formula  method  remark  electron barrier [eV]
Ti2CCl2/ML zirconium nitride chloride junction  ML-r²SCAN+rVV10 with HSE06 band edges  this method failed a lab check  0.27
bismuth(0001)/ML zirconium diselenide junction  ML-r²SCAN+rVV10 with HSE06 band edges  this method failed a lab check  0.20
monolayer GaS on VN(100)  ML-r²SCAN+rVV10 with HSE06 band edges  this method failed a lab check  0.40
osmium(0001)/ML tin disulfide junction  ML-r²SCAN+rVV10 with HSE06 band edges  this method failed a lab check  0.76
hafnium(10-10)/ML phosphorene junction  ML-r²SCAN+rVV10 with HSE06 band edges  this method failed a lab check  1.01
zirconium silicon sulfide/ML tin selenide junction  ML-r²SCAN+rVV10 with HSE06 band edges  this method failed a lab check  1.33
niobium(110)/ML platinum disulfide junction  ML-r²SCAN+rVV10 with HSE06 band edges  this method failed a lab check  1.89
nickel ditelluride/ML indium monoselenide junction  ML-r²SCAN+rVV10 with HSE06 band edges  this method failed a lab check  0.55
cadmium(0001)/ML phosphorene junction  ML-r²SCAN+rVV10 with HSE06 band edges  this method failed a lab check  0.28
Td-WTe2/ML bismuth selenide junction  ML-r²SCAN+rVV10 with HSE06 band edges  this method failed a lab check  -0.51
monolayer PtSe2 on Cd(10-10)  ML-r²SCAN+rVV10 with HSE06 band edges  this method failed a lab check  0.68
zirconium silicon selenide/ML tin diselenide junction  ML-r²SCAN+rVV10 with HSE06 band edges  this method failed a lab check  0.21
zirconium silicon selenide/ML palladium disulfide junction  ML-r²SCAN+rVV10 with HSE06 band edges  this method failed a lab check  0.92
monolayer HfS2 on Os(10-10)  ML-r²SCAN+rVV10 with HSE06 band edges  this method failed a lab check  0.56
silver(110)/ML antimonene junction  ML-r²SCAN+rVV10 with HSE06 band edges  this method failed a lab check  0.60
gold(100)/ML hafnium disulfide junction  ML-r²SCAN+rVV10 with HSE06 band edges  this method failed a lab check  0.33